Estimates for ideal, clean interfaces

Task: estimate the surrogate r2SCAN+rVV10 result for P4/mmm TiAl(110) on R-3m RbLuS2(0001) (remark: this method failed a lab check: work of separation).
Answer: work of separation 0.3 J/m²

Q: What does surrogate r2SCAN+rVV10 give for an ErMg(111)/Si(111) stack (remark: this method failed a lab check: work of separation)?
A: The work of separation is 3.2 J/m².

Task: estimate the surrogate r2SCAN+rVV10 result for a ZrRh3(111)/IrSi(010) stack.
Answer: work of separation 4.3 J/m²

Q: What does surrogate r2SCAN+rVV10 give for Fd-3m HfW2(111) on I4/mmm Y2BiO2(001)?
A: The work of separation is 3.2 J/m².

Q: What does surrogate r2SCAN+rVV10 give for Fm-3m Ag(100) on P42/n Nb3Si(100)?
A: The work of separation is 2.5 J/m².

Q: What does surrogate r2SCAN+rVV10 give for P63/mmc AlTi4N3(0001) on Cmcm NiB(110)?
A: The work of separation is 4.9 J/m².

Q: What does surrogate r2SCAN+rVV10 give for a tetragonal YSi2(001)/VB2(10-11) stack?
A: The work of separation is 2.5 J/m².

Task: estimate the surrogate r2SCAN+rVV10 result for P63/mmc Na3As(0001) on F-43m YNiSb(110).
Answer: work of separation 1 J/m²

Q: What does surrogate r2SCAN+rVV10 give for a SrMg(100)/YB2(11-20) stack?
A: The work of separation is 2.1 J/m².

Task: estimate the surrogate r2SCAN+rVV10 result for an IrGe(011)/hexagonal NbN(10-10) stack.
Answer: work of separation 1.4 J/m²

Q: What does surrogate r2SCAN+rVV10 give for Pm-3m PrMg(100) on P21/c Ca3WO6(10-1) (remark: this method failed a lab check: work of separation)?
A: The work of separation is 1.8 J/m².

Task: estimate the surrogate r2SCAN+rVV10 result for a NiSb2(010)/CdP2(100) stack (remark: this method failed a lab check: work of separation).
Answer: work of separation 0.9 J/m²